Machine-learning estimates, not calculations

ML-predicted r²SCAN+rVV10 predicts that monoclinic Ta6S(10-1) deposited on cubic TmAu(110) has a work of separation of 2.7 J/m².
ML-predicted r²SCAN+rVV10 gives hexagonal Pt2Si3(0001) deposited on monoclinic HfSe3(10-1) (remark: this method failed a lab check: work of separation) a work of separation of 1.4 J/m².
ML-predicted r²SCAN+rVV10 predicts that L12 Ni3Si(110) deposited on tetragonal CoSn2(101) has a work of separation of 3.2 J/m².
ML-predicted r²SCAN+rVV10 predicts that Pmmn RuB2(001) on Pm-3n V3Ge(100) has a work of separation of 5.3 J/m².
ML-predicted r²SCAN+rVV10 predicts that R-3c LaCuO3(01-12) on Pm-3m ZrIr3(100) has a work of separation of 6 J/m².
ML-predicted r²SCAN+rVV10 predicts that Pm-3n V3Sb(110) on I-42d CuAlTe2(110) (remark: this method failed a lab check: work of separation) has a work of separation of 3 J/m².
ML-predicted r²SCAN+rVV10 gives α-Ti3AlC2(0001) deposited on hexagonal K3Sb(10-10) (remark: this method failed a lab check: work of separation) a work of separation of 1 J/m².
ML-predicted r²SCAN+rVV10 predicts that bcc Cs(110) deposited on orthorhombic CaAg(001) has a work of separation of 0.5 J/m².
ML-predicted r²SCAN+rVV10 predicts that cubic CaSe(100) deposited on trigonal BaZnO2(01-12) has a work of separation of 1.2 J/m².
ML-predicted r²SCAN+rVV10 gives tetragonal Hf3Si2(110) deposited on monoclinic HfS3(001) (remark: this method failed a lab check: work of separation) a work of separation of 4.2 J/m².
ML-predicted r²SCAN+rVV10 predicts that orthorhombic BaAg2(112) deposited on tetragonal Nb3B2(110) has a work of separation of 2.4 J/m².
ML-predicted r²SCAN+rVV10 predicts that tetragonal Mo2B(001) deposited on tetragonal ZnGa2Se4(100) (remark: this method failed a lab check: work of separation) has a work of separation of 2.2 J/m².